BeZn2Si3As6 (Fdd2, orthorhombic), (131) face by ML-RPBE -> ΔE_N (RPBE) 0.44 eV
Sc2TiS5 (C2/m), As on S's site by ML-r2SCAN with HSE06 band edges (remark: further charges may be stable) -> acceptor ionization energy (0/-) 0.49 eV
Ba2FeWO6 (R-3m), at 300 K by ML-r2SCAN+U -> monoisotopic lattice thermal conductivity 2.98 W/(m K)
InAl2N3 (Cmc21), temperature: 300 by ML-r2SCAN -> direction-averaged phonon thermal conductivity of the isotopically pure crystal at 300 K from the Boltzmann transport equation with r2SCAN 63 W/(m K)
hexagonal Ti(0001)/rhombohedral InF3(01-12) interface by ML-r2SCAN+rVV10 (remark: this method failed a lab check) -> work of separation per unit area 4.24 J/m^2
La2O3 (C2/m, monoclinic), (20-1) face by ML-r2SCAN+rVV10 -> surface energy σ 0.95 J/m^2
Ag8Ga7BO16 (C2/m) by ML-r2SCAN -> compression modulus 155 GPa
In4TlFe4CrO15 (Cm, monoclinic) by ML-r2SCAN+U -> valence-band hole effective mass 5.1 m_0
a-(ZrO2)0.953(Al2O3)0.047 by ML-r2SCAN with HSE06's shift (remark: a learned potential made the glass; this method failed a lab check) -> estimated optical band gap (Tauc) 5.11 eV
Ni14AlSb (P4/mmm), neutral Al vacancy, Al-rich by ML-r2SCAN -> E_f 2.97 eV
Sr3SiO (Pnma, orthorhombic) by ML-r2SCAN and r2SCAN+rVV10 -> static dielectric constant ε0 26.6
InAlP2(001) covered by CaSi by ML-r2SCAN -> interface energy per unit area -0.53 J/m^2
Re3Mo gate on amorphous SiO2 by ML-r2SCAN (remark: a learned potential made the glass) -> work of separation with slabs frozen at the interface geometry 1.69 J/m^2
Ag2SeS4 (P1) by ML-r2SCAN -> direction-averaged phonon thermal conductivity of the isotopically pure crystal at 300 K from the Boltzmann transport equation with r2SCAN 0.43 W/(m K)
vacancy-ordered double perovskite Cs2ZrCl6(111)/hexagonal BN(0001) stack by ML-r2SCAN+rVV10 with HSE06 band edges -> valence band offset Ev(Cs2ZrCl6) − Ev(BN) -1.13 eV
RbNa2In3Br12 (Pm, monoclinic) by ML-HSE06 -> ε_inf 3.00